Ru2WO7 (space group Pc, no. 7), O diffusion via vacancies, path: the easiest | ML-r²SCAN+rVV10 on a learned potential's paths | E_mig: 1.34 eV
Fe3Ni12Pt4Rh(100) slab (space group Pm-3m, no. 221) | an ML model of the study of adsorption in HSE06+D4 (starting from r²SCAN+rVV10's structures) | ΔE_H* (HSE06+D4): -0.78 eV
melt-quenched amorphous Si0.43Al0.26Ca0.17B0.14O0.902N0.486 | ML-r²SCAN+rVV10 (remark: a learned potential made the glass) | ΔEf: -2.36 eV per atom
W2Sb2O7 (space group Fd-3m, no. 227), Sb diffusion via vacancies, ion charge: 3, path: the easiest | ML-r²SCAN+U on a learned potential's paths | E_mig: 1.61 eV
BaTiO3/Ba0.5Pb0.5Zr0.75Hf0.25O3 heterojunction on Sr0.5Pb0.5TiO3(001) | an ML model of a dielectric-dependent hybrid+SOC (remark: this method failed a lab check) | conduction band step from the first layer to the second layer: 1.03 eV
Lu4SnGe2O12 (space group Cm) | ML-r2SCAN meta-GGA | direction-averaged phonon thermal conductivity of the isotopically pure crystal at 300 K from the Boltzmann transport equation with r2SCAN: 11.1 W/mK
NaLuS2(0001) (R-3m)/Bi2O2Se(101) (I4/mmm), lattice match 2 | ML-r²SCAN+rVV10 with HSE06 band edges | valence band step from the substrate to the film: -0.02 eV
Tl7Te2Pb6I4Br23 (space group P-1, no. 2) | ML-HSE06 hybrid DFT | estimated VBM–CBM gap: 2.39 eV
Al3Ga3As2Se6 (space group C222_1, no. 20), carriers: holes | ML-HSE06 with spin-orbit coupling where it matters, averaged at 300 K, over all directions | HSE06 mean hole effective mass mh*: 0.86 m_e
NaTaO3/NaSbO3 heterojunction on LaAlO3(001) | an ML model of a dielectric-dependent hybrid+SOC (remark: this method failed a lab check) | valence band step from the second layer to the first layer: 0.60 eV
melt-quenched amorphous 30.7Al2O3-54.9HfO2-14.4TiO2 (mol%) | ML-r2SCAN meta-GGA (remark: a learned potential made the glass) | low-frequency dielectric constant: 14.9
CsCu2S2 (space group P-3m1, no. 164) | ML-r2SCAN meta-GGA | shear modulus: 17.7 GPa
Ni2TiO4(110) slab (space group Fd-3m, no. 227) | an ML model of the study of adsorption in HSE06+D4 (starting from r²SCAN's structures) | E_ads of H2O (HSE06+D4): -1.39 eV
K5PaSe5 (space group C2/m, no. 12) | ML-r²SCAN+rVV10 (remark: without LO-TO splitting) | highest optical phonon frequency at Γ: 203 cm^-1
Ba7Mo4O19 (space group C2/m) | ML-r²SCANh (remark: without LO-TO splitting) | highest optical phonon frequency at Γ: 871 cm^-1
spinel ZnAl2S4 | ML-r²SCAN, quasi-harmonic to first order | mean linear thermal expansion coefficient at 300 K from r2SCAN: 8.2 ×10⁻⁶ K⁻¹
Li2Mn2CoC4O12 (space group Cm, no. 8) | ML-r²SCAN+U+rVV10 | shear modulus: 33.9 GPa
Cu2HgSiSeS3(010) slab (space group Cm, no. 8), from the bulk band edges | ML-r2SCAN meta-GGA | ionization potential: 5.62 eV
FeP(112) slab (space group Pnma, no. 62) | an ML model of the study of adsorption in HSE06+D4 (starting from r²SCAN's structures) | ΔE_H* (HSE06+D4): -0.59 eV
BaSe3 (space group P-42_1m, no. 113), As-for-Se substitution | ML-DD-RSH-CAM (remark: further charges may be stable) | charge-state transition level (0/1-) referenced to the VBM: 1.10 eV
LiScBeP2 (space group P3m1, no. 156) | ML-r2SCAN meta-GGA | shear modulus: 66 GPa
melt-quenched amorphous Si0.72Al0.22Sr0.06O1.242N0.392 | an ML model of a learned potential | volumetric mass density: 2.71 g/cc
BiCu6O8I (space group Fm-3m, no. 225) | ML-r²SCAN+U | estimated VBM–CBM gap: 0.04 eV
RaCu2ThS4 (space group Cm, no. 8), Cu vacancy defect | ML-HSE06 hybrid DFT (remark: further charges may be stable) | charge-state transition level (0/1-) referenced to the VBM: 0.09 eV
melt-quenched amorphous 25B2O3-43.7ZnO-31.2SiO2 (mol%) | ML-r2SCAN meta-GGA (remark: a learned potential made the glass) | low-frequency dielectric constant: 6.34
Cu2CrSe4 (space group Imma, no. 74) | ML-HSE06 hybrid DFT | estimated VBM–CBM gap: 0.00 eV
amorphous Al0.8Mg0.2O1.4 on 4H-SiC | ML-r²SCAN with hybrid band edges (remark: a learned potential made the glass; this method failed a lab check) | electron tunneling barrier: 0.84 eV
Ga6SbClO14F2 (space group Imm2, no. 44) | ML-optB86b-vdW | estimated VBM–CBM gap: 1.13 eV
Pm-3m NbIr3(111) on R-3m Bi2Se3(0001) | ML-r²SCAN+rVV10 with HSE06 band edges (remark: this method failed a lab check) | n-SBH: -0.73 eV
CaAgSbTe3 (space group P2_1/m, no. 11), Al interstitial, in the growth environment that most promotes this defect | ML-r²SCAN+rVV10 with HSE06 band edges (remark: further charges may be stable) | formation energy with the Fermi level at midgap: 2.15 eV
La3IrYO (space group Pmm2) | ML-r²SCAN+rVV10 | B0: 56 GPa
MgPd3(111) slab (space group Pm-3m, no. 221) | ML-RPBE | RPBE-calculated adsorption energy E_ads for CO: -1.64 eV